Surrogate-model predictions

Crystal; Functional; Remark; Result
Os(0001) on a CaMg2Bi2(0001) substrate; ML-r2SCAN+rVV10; this method failed a lab check: work of separation; work of separation per unit area 2.05 J/m2
film of Pb(111) on Ta-terminated aluminium diboride-structured TaB2(0001); ML-r2SCAN+rVV10; this method has passed no lab check, and failed one on pairs that react; interface separation energy 2.61 J/m2
TiN(100) on a RbNdS2(0001) substrate; ML-r2SCAN+rVV10; this method failed a lab check: work of separation; work of separation per unit area 0.24 J/m2
Na(111) on a Gd3BiO3(20-1) substrate; ML-r2SCAN+rVV10; this method failed a lab check: work of separation; work of separation per unit area 1.17 J/m2
Mo5Ge3(110) on a Nb3Al2C(100) substrate; ML-r2SCAN+rVV10; -; work of separation per unit area 3.9 J/m2
MoB2(10-11) on a Bi2Se3(0001) substrate; ML-r2SCAN+rVV10; this method failed a lab check: work of separation; work of separation per unit area 1.75 J/m2
Ru(10-10) on a ScCl3(0001) substrate; ML-r2SCAN+rVV10; this method failed a lab check: work of separation; work of separation per unit area 0.47 J/m2
Pd4S(110) on a Ni2Si(100) substrate; ML-r2SCAN+rVV10; -; work of separation per unit area 4.22 J/m2